Pd(111) on BeO(11−20) (wurtzite structure) | ML-r2SCAN+rVV10 with HSE06 band edges | barrier height ΦBn: 5.73 eV
CuAu(101)/β-NaFeO2-type LiGaO2(100) | ML-r2SCAN+rVV10 with HSE06 band edges | barrier height ΦBn: 2.14 eV
Pd(001)/litharge-type PbO(001) | ML-r2SCAN+rVV10 with HSE06 band edges | barrier height ΦBn: 0.94 eV
TiN(001)/TiO2-terminated cubic perovskite-type SrTiO3(001) | ML-r2SCAN+rVV10 with HSE06 band edges | barrier height ΦBn: -0.02 eV
Bi(0001)/orthorhombic perovskite-type YAlO3(010) | ML-r2SCAN+rVV10 with HSE06 band edges | barrier height ΦBn: 3.73 eV
Pb(111)/fluorite-type CdF2(111) | ML-r2SCAN+rVV10 with HSE06 band edges | barrier height ΦBn: 0.22 eV
Os(0001) on ZrO2(100) (polar orthorhombic hafnia structure) | ML-r2SCAN+rVV10 with HSE06 band edges | barrier height ΦBn: 1.98 eV
Na(110)/thortveitite-type Y2Si2O7(110) | ML-r2SCAN+rVV10 with HSE06 band edges | barrier height ΦBn: 1.31 eV
V(110)/rock salt-type KBr(110) | ML-r2SCAN+rVV10 with HSE06 band edges | barrier height ΦBn: 1.06 eV
Ta(110)/scheelite-type CaMoO4(112) | ML-r2SCAN+rVV10 with HSE06 band edges | barrier height ΦBn: 0.60 eV
Cu(111) on Ga2O3(100) (β-gallia structure) | ML-r2SCAN+rVV10 with HSE06 band edges | barrier height ΦBn: 0.60 eV
Ba(110)/orthorhombic perovskite-type LaInO3(100) | ML-r2SCAN+rVV10 with HSE06 band edges | barrier height ΦBn: 0.61 eV
CoAl(110)/andalusite-type Al2SiO5(001) | ML-r2SCAN+rVV10 with HSE06 band edges | barrier height ΦBn: 3.51 eV
Cd(0001)/scheelite-type BaWO4(101) | ML-r2SCAN+rVV10 with HSE06 band edges | barrier height ΦBn: 2.48 eV
Cd(0001) on KCl(001) (rock salt structure) | ML-r2SCAN+rVV10 with HSE06 band edges | barrier height ΦBn: 2.77 eV
Cu(001)/rock salt-type LiCl(110) | ML-r2SCAN+rVV10 with HSE06 band edges | barrier height ΦBn: 3.67 eV
Tl(0001)/rutile-type SnO2(101) | ML-r2SCAN+rVV10 with HSE06 band edges | barrier height ΦBn: -0.25 eV
Mo(110)/orthorhombic perovskite-type CaSnO3(001) | ML-r2SCAN+rVV10 with HSE06 band edges | barrier height ΦBn: 0.17 eV
Cd(0001) on BiOCl(001) (matlockite structure) | ML-r2SCAN+rVV10 with HSE06 band edges | barrier height ΦBn: -0.17 eV
Ag(111)/orthorhombic perovskite-type CaTiO3(100) | ML-r2SCAN+rVV10 with HSE06 band edges | barrier height ΦBn: 0.29 eV
Sr(111)/rock salt-type MgO(001) | ML-r2SCAN+rVV10 with HSE06 band edges | barrier height ΦBn: 2.13 eV
CoAl(110) on LaScO3(001) (orthorhombic perovskite structure) | ML-r2SCAN+rVV10 with HSE06 band edges | barrier height ΦBn: 2.28 eV
CuPd(110)/Si3N4(10−10) (β-silicon nitride type) | ML-r2SCAN+rVV10 with HSE06 band edges | barrier height ΦBn: 3.90 eV
CuAu(101)/ZrO2(111) (baddeleyite type) | ML-r2SCAN+rVV10 with HSE06 band edges | barrier height ΦBn: 1.57 eV
Sb(0001)/spinel-type MgGa2O4(001) | ML-r2SCAN+rVV10 with HSE06 band edges | barrier height ΦBn: 1.91 eV
Al(111)/lithium metasilicate-type Li2SiO3(100) | ML-r2SCAN+rVV10 with HSE06 band edges | barrier height ΦBn: 2.48 eV
Ni(001)/rhombohedral perovskite-type LaAlO3(10−10) | ML-r2SCAN+rVV10 with HSE06 band edges | barrier height ΦBn: 1.97 eV
Sb(0001)/ZrO2(001) (tetragonal zirconia type) | ML-r2SCAN+rVV10 with HSE06 band edges | barrier height ΦBn: 1.40 eV
Sr(111)/rock salt-type SrO(001) | ML-r2SCAN+rVV10 with HSE06 band edges | barrier height ΦBn: 0.87 eV
Nb(110)/Ca-terminated orthorhombic perovskite-type CaSnO3(010) | ML-r2SCAN+rVV10 with HSE06 band edges | barrier height ΦBn: -0.04 eV
NiAl(110)/SiO2(101) (α-cristobalite type) | ML-r2SCAN+rVV10 with HSE06 band edges | barrier height ΦBn: 3.93 eV
Ni(111)/orthorhombic perovskite-type CaTiO3(100) | ML-r2SCAN+rVV10 with HSE06 band edges | barrier height ΦBn: 0.24 eV